# Approximate values from a learned model for possibly hypothetical materials (not simulated directly)

Crystal & Space group & Functional & Onset of direct absorption at 10 per μm [eV] \\
\hline
CaAgF5 & P2/m & ML-r²SCAN shifted to the HSE06 gap & 3.52 \\
trigonal potassium sodium iron bromide KNaFe₂Br₈ & P-3, #147 & ML-r²SCAN+U+rVV10 shifted to the HSE06 gap & 3.18 \\
Ca2ZrVO6 & C2/m & ML-r²SCAN+U shifted to the HSE06 gap & 4.13 \\
monoclinic rubidium bismuth magnesium selenide RbBiMgSe₃ & P2₁/m, #11 & ML-r²SCAN+rVV10 shifted to the HSE06 gap & 2.95 \\
monoclinic C₈H₁₂NO₅PS₂ & P2₁/m, #11 & ML-r²SCAN+rVV10 shifted to the HSE06 gap & 4.61 \\
monoclinic calcium zinc oxide Ca₇Zn₁₇O₂₄ & Pm, #6 & ML-r²SCAN shifted to the HSE06 gap & 4.13 \\
Zn3MoN4 & Pmn21 & ML-r²SCAN shifted to the HSE06 gap & 3.80 \\
monoclinic cesium sodium ruthenium bromide Cs₂NaRuBr₆ & P2₁/c, #14 & ML-r²SCAN shifted to the HSE06 gap & 3.02 \\
NaKIn2Br4 & P2/m & ML-r²SCAN+rVV10 shifted to the HSE06 gap & 3.87 \\
trigonal potassium tin iron oxide K₂Sn₂Fe₂O₇ & P-3m1, #164 & ML-r²SCAN shifted to the HSE06 gap & 3.94 \\
GeF4 & P42/mnm & ML-r²SCAN+U+rVV10 shifted to the HSE06 gap & 8.38 \\
rhombohedral tricalcium phosphate (Ca₃(PO₄)₂) & R-3m, #166 & ML-r²SCAN shifted to the HSE06 gap + spin-orbit coupling & 7.77 \\
cubic francium silver indium fluoride Fr₂AgInF₆ & Fm-3m, #225 & ML-r²SCAN shifted to the HSE06 gap & 6.68 \\
monoclinic barium scandium vanadium oxide Ba₂ScV₃O₁₁ & P2₁/c, #14 & ML-r²SCAN shifted to the HSE06 gap & 5.04 \\
CsRb4Br5 & Immm & ML-r²SCAN+rVV10 shifted to the HSE06 gap & 6.33 \\
triclinic barium pentafluoroaluminate (BaAlF₅) & P-1, #2 & ML-r²SCAN shifted to the HSE06 gap & 10.51 \\
hexagonal cerium magnesium indium sulfide Ce₃MgInS₇ & P6₃, #173 & ML-r²SCAN shifted to the HSE06 gap & 4.77 \\
rhombohedral As₂Ba₄MgO₁₂ & R3m, #160 & ML-r²SCAN shifted to the HSE06 gap & 5.03 \\
monoclinic As₂Cu₂F₂H₃O₈Rb & C2/m, #12 & ML-r²SCAN shifted to the HSE06 gap & 4.93 \\
C10H10S3 & Pc & ML-r²SCAN+rVV10 shifted to the HSE06 gap & 3.34 \\
rhombohedral B₂MnO₆Sr & R-3, #148 & ML-r²SCAN+U shifted to the HSE06 gap & 3.78 \\
monoclinic barium silver bismuth selenide BaAgBiSe₃ & P2₁/m, #11 & ML-r²SCAN shifted to the HSE06 gap + spin-orbit coupling & 2.02 \\
Li3Y3Mn3SiTe10 & P-1 & ML-r²SCAN+rVV10 shifted to the HSE06 gap & 2.06 \\
monoclinic ordered In₀.₅Al₀.₅F₃ & C2/m, #12 & ML-r²SCAN+rVV10 shifted to the HSE06 gap & 8.29 \\